Machine-learning estimates, not calculations

According to ML-predicted HSE06, interstitial Cl next to interstitial K in silicon has a binding energy (positive if they attract) (Cl_i(0) + K_i(+1) + e⁻ → Cl_i–K_i(0)) of 0.57 eV.
At the ML-HSE06 level, the nearest-neighbour pair of Li substituting for B and one Ni atom in an interstitial position in cubic BN shows a neutral binding energy of 5.62 eV.
According to ML-predicted HSE06, one O atom in place of a host Hf atom next to Zr on the Hf sublattice in monoclinic HfO2 has a binding energy in the neutral charge state of 0.13 eV.
According to ML-predicted HSE06, the V_Al defect immediately neighbouring Ni at an interstitial site in w-AlN has a binding energy (positive if they attract) (v_Al(0) + Ni_i(+2) → v_Al–Ni_i(+2)) of 2.4 eV.
At the ML-predicted HSE06 level, one F atom in an interstitial position adjacent to the Be_i defect in wurtzite GaN (space group P63mc) shows an equilibrium binding energy at the conduction band's bottom of 1.62 eV.
At the estimated HSE06 level, the first-neighbour pair formed by the Sn-on-Si substitution and one C atom in an interstitial position in α-quartz SiO2 (space group P3221) shows a binding energy (positive if they attract) (between neutral defects) of 1.06 eV.
According to ML-predicted HSE06, Lu substituting for Al beside a Ga atom occupying an Al site in α-Al2O3 (space group R-3c) has a binding energy for all-neutral constituents of 0.03 eV.
At the ML-estimated HSE06 level, the Be_Ga-W_Ga pair in β-Ga2O3 shows a binding energy (attraction positive) for Be_Ga(-1) + W_Ga(+3) → Be_Ga–W_Ga(+2) of 1.42 eV.